Approximate values: calculated results with some random noise added.

As for oxygen substituted for arsenic at the interface of AlAs grown on GaAs(001) (2D concentration of 1.56×10¹⁴ atoms per cm²) (remark: a nearly equal site gives another shift), the interface segregation energy with respect to a bulk-like site in GaAs with approximate DFT-HSE06 comes out at -1.0 eV.
Note that the approximate HSE06 + spin-orbit coupling valence band offset E_v(In0.125Al0.875P) − E_v(In0.25Al0.5Ga0.25P) for the InAlP (In content 12.5%)/In0.25Al0.5Ga0.25P heterojunction on a (001) In0.125Al0.875P substrate is -0.19 eV.
For boron in palladium at 450 K, we find the approximate DFT-r2SCAN segregation free energy at grain boundaries (ΔF_seg) to be -0.57 eV.
The short answer is that the approximate PBE0 (+4/+3) thermodynamic transition level above the valence band edge for a nearest-neighbor N(O)–F(O) pair in InGaZnO4 (#10, ordered arrangement of the alloy atoms) (remark: F_O–N_O(+4) may not be converged) is about 0.92 eV.
The approximate DFT-r2SCAN number for the metastable (-3/-4) thermodynamic transition level above the valence band edge of a nearest-neighbor Ta(Hf)–Si(Hf) pair in HfO2 (#29) (remark: some electrons of Si_Hf–Ta_Hf(-4) may be the host's own; the host may rearrange around Si_Hf–Ta_Hf(-4)) is about 4.48 eV.
We report the approximate DFT-r2SCAN E_seg per defect for a Σ = 5 (210) boundary in cobalt containing oxygen in interstitial void 1 as about -1.0 eV.
For Te substituting for Ge or Si at the interface between Si0.5Ge0.5 and the Ge(001) substrate (2D concentration of 1.55×10¹⁴ atoms per cm²) (remark: the alloy is an ordered stand-in), approximate DFT-r2SCAN gives the impurity energy in bulk Si0.5Ge0.5 relative to bulk germanium as -0.21 eV.
For osmium in aluminum at 650 K, approximate DFT-r2SCAN gives the segregation free energy at grain boundaries (ΔF_seg) as -0.40 eV.
For a nearest-neighbor Y(Ge)–Al(Ge) pair in quartz-type GeO2 (remark: Al_Ge–Y_Ge can rearrange into a lower defect; Y_Ge can rearrange into a lower defect), the E_b for E_F at midgap (positive means attraction) expected from approximate DFT-HSE06 is about -0.69 eV.
